Task: estimate the ML-r2SCAN meta-GGA result for a neutral vacancy on the rhodium sublattice in Rh2IrPt9 [P4/mmm] (Rh-rich).
Answer: formation enthalpy 0.48 eV

Q: What does ML-r2SCAN meta-GGA give for a neutral Zn vacancy in N9Zn7Sb8 [Fm-3m] (Zn-rich)?
A: The formation enthalpy is 0.89 eV.

Task: estimate the ML-r2SCAN meta-GGA result for a neutral vacancy on the nickel sublattice in ZnNiBN [P4/nmm] (Ni-rich).
Answer: formation enthalpy 1.25 eV

Q: What does ML-r2SCAN+rVV10 give for a neutral vacancy on the hydrogen sublattice in matlockite-type BaHCl (H-rich)?
A: The formation enthalpy is 1.76 eV.

Q: What does ML-r2SCAN meta-GGA give for a neutral vacancy on the hafnium sublattice in HfZrVTe2 [I4mm] (Hf-rich)?
A: The formation enthalpy is 1.94 eV.

Q: What does ML-r2SCAN meta-GGA give for a neutral vacancy on the sulfur sublattice in Ca4SiS2 [I-42d] (S-rich)?
A: The formation enthalpy is 5.11 eV.

Task: estimate the ML-r2SCAN meta-GGA result for a neutral vacancy on the zirconium sublattice in Zr2TiGeO8 [I-42m] (Zr-rich).
Answer: formation enthalpy 16.07 eV

Q: What does ML-r2SCAN+U give for a neutral H vacancy in Fe2(HVTe3)3 [P63/m] (H-rich)?
A: The formation enthalpy is 0.87 eV.

Q: What does ML-r2SCAN meta-GGA give for a neutral vacancy on the thallium sublattice in Na4Tl3CoO8 [R-3m] (Tl-rich)?
A: The formation enthalpy is 4.42 eV.

Task: estimate the ML-r2SCAN meta-GGA result for a neutral Ni vacancy in Ni2SnTe3 [P-3m1] (Ni-rich).
Answer: formation enthalpy 0.73 eV

Q: What does ML-r2SCAN+rVV10 give for a neutral S vacancy in MgHgZn2S4 [I-4] (S-rich)?
A: The formation enthalpy is 2.56 eV.

Q: What does ML-r2SCAN meta-GGA give for a neutral O vacancy in LiPdO2 [Pmmm] (O-rich)?
A: The formation enthalpy is 1.92 eV.

Task: estimate the ML-r2SCAN meta-GGA result for a neutral O vacancy in Y4Sc8Pb3S18O3 [P21] (O-rich).
Answer: formation enthalpy 6.42 eV

Q: What does ML-r2SCAN meta-GGA give for a neutral vacancy on the nitrogen sublattice in CuMg3Zr4N8 [Cm] (N-rich)?
A: The formation enthalpy is -0.01 eV.

Task: estimate the ML-r2SCAN meta-GGA result for a neutral Mo vacancy in Mo6Zn7 [R-3m] (Mo-rich).
Answer: formation enthalpy 1.89 eV

Q: What does ML-r2SCAN meta-GGA give for a neutral vacancy on the sulfur sublattice in wurtzite-stannite Cu2MgSnS4 (S-rich)?
A: The formation enthalpy is 1.98 eV.

Task: estimate the ML-r2SCAN meta-GGA result for a neutral vacancy on the gold sublattice in Mo4PdAuN2 [P2/m] (Au-rich).
Answer: formation enthalpy 1.06 eV

Q: What does ML-r2SCAN meta-GGA give for a neutral vacancy on the calcium sublattice in Ca2AuZn [Fm-3m] (Ca-rich)?
A: The formation enthalpy is 1.71 eV.

Q: What does ML-r2SCAN meta-GGA give for a neutral vacancy on the lanthanum sublattice in La4SiV3 [I4/mmm] (La-rich)?
A: The formation enthalpy is 1.54 eV.

Task: estimate the ML-r2SCAN meta-GGA result for a neutral vacancy on the barium sublattice in BaYNi [Cmcm] (Ba-rich).
Answer: formation enthalpy 1.48 eV

Task: estimate the ML-r2SCAN meta-GGA result for a neutral vacancy on the sulfur sublattice in Y8As3S4 [C2/m] (S-rich).
Answer: formation enthalpy 4.92 eV

Task: estimate the ML-r2SCAN meta-GGA result for a neutral vacancy on the oxygen sublattice in BaCu6O4 [Pnna] (O-rich).
Answer: formation enthalpy 3.12 eV

Q: What does ML-r2SCAN meta-GGA give for a neutral Ga vacancy in GaMoTe2 [C2/m] (Ga-rich)?
A: The formation enthalpy is 0.48 eV.

Task: estimate the ML-DFT-LDA result for a neutral vacancy on the germanium sublattice in ScAuGe [F-43m] (Ge-rich).
Answer: formation enthalpy 3.09 eV

Q: What does ML-r2SCAN meta-GGA give for a neutral vacancy on the calcium sublattice in CaC4O4·2H2O [C2/c] (Ca-rich)?
A: The formation enthalpy is 10.36 eV.

Task: estimate the ML-r2SCAN meta-GGA result for a neutral vacancy on the sulfur sublattice in CeAg10SbS8 [Cmc21] (S-rich).
Answer: formation enthalpy 1.44 eV

Task: estimate the ML-r2SCAN meta-GGA result for a neutral vacancy on the nickel sublattice in Zr4Ni3 [C2/m] (Ni-rich).
Answer: formation enthalpy 1.68 eV

Task: estimate the ML-r2SCAN+U result for a neutral Ce vacancy in CeCrSeO6 [P-31c] (Ce-rich).
Answer: formation enthalpy 12.53 eV

Q: What does ML-r2SCAN meta-GGA give for a neutral vacancy on the strontium sublattice in SrCo13 [Fm-3c] (Sr-rich)?
A: The formation enthalpy is 3.19 eV.

Task: estimate the ML-r2SCAN meta-GGA result for a neutral vacancy on the oxygen sublattice in Ba2SmTaO6 [I4/m] (O-rich).
Answer: formation enthalpy 6.98 eV

Task: estimate the ML-r2SCAN meta-GGA result for a neutral vacancy on the palladium sublattice in Ir3Pd8 [C2/m] (Pd-rich).
Answer: formation enthalpy 1.04 eV

Q: What does ML-r2SCAN meta-GGA give for a neutral Pr vacancy in Pr4Fe34C3O3 [R-3m] (Pr-rich)?
A: The formation enthalpy is 3.71 eV.